Surrogate-model predictions

At the estimated r²SCAN+rVV10 level, the CuBSe2 (103)/gallium phosphide (110) interface shows a separation work of 0.7 J m⁻².

According to estimated r²SCAN+rVV10, the titanium trialuminide (001)/ZrPtGe (100) interface has a separation work of 3.79 J m⁻².

According to estimated r²SCAN+rVV10, the zirconium disilicide (021)/Cu3Au (110) interface has a separation work of 2.87 J m⁻².

At the estimated r²SCAN+rVV10 level, the rhodium silicide (111)/calcium fluoride (111) interface (remark: this method failed a lab check: work of separation) shows a separation work of 0.79 J m⁻².